# Values estimated by a neural network for materials that may not exist

According to ML-DFT (r2SCAN), Th2Ni2In (Immm) has an interband contribution to ε_2 at 3 eV of 14.8.
According to ML-DFT (r2SCAN), Mg4TaNb3N8 (R-3m) has an interband contribution to ε_2 at 3 eV of 6.31.
According to ML-DFT (r2SCAN), SrMg5Sb2 (Immm) has an interband contribution to ε_2 at 3 eV of 14.8.
At the ML-DFT (r2SCAN) level, Sc4Ti6Zn3In4Pd3 (Cmm2) shows an interband contribution to ε_2 at 3 eV of 12.3.
According to ML-DFT (r2SCAN), UAu2 (P6/mmm) has an interband contribution to ε_2 at 3 eV of 11.0.
According to ML-DFT (r2SCAN), HfMg23Sc6Te6 (Fm-3m) has an interband contribution to ε_2 at 3 eV of 11.7.
At the ML-DFT (r2SCAN) level, ZnAgB2Rh4 (Pmm2) shows an interband contribution to ε_2 at 3 eV of 12.2.
According to ML-DFT (r2SCAN), Ca3Zn2P4 (C2/m) has an interband contribution to ε_2 at 3 eV of 10.8.
At the ML-DFT (r2SCAN) level, ScHfNi2 (Cmmm) shows an interband contribution to ε_2 at 3 eV of 12.4.
According to ML-DFT (r2SCAN), Sr7Al13 (P-3m1) has an interband contribution to ε_2 at 3 eV of 13.7.
At the ML-DFT (r2SCAN) level, LaRhAl4Si2 (P4/mmm) shows an interband contribution to ε_2 at 3 eV of 16.4.
At the ML-DFT (r2SCAN) level, Ca3Y8Te3H2 (C2/m) shows an interband contribution to ε_2 at 3 eV of 6.40.